Approximate values from a learned model for real and hypothetical materials (not calculations).

When the (310) orthorhombic InAu2BaSe4 surface (I222, no. 23) is calculated with ML-r2SCAN, the surface energy σ is 0.27 J/m^2.
We ran ML-PBEsol on the (210) orthorhombic GaCu3La2 surface (Fmmm, no. 69) and found that its surface energy σ is 1.06 J/m^2.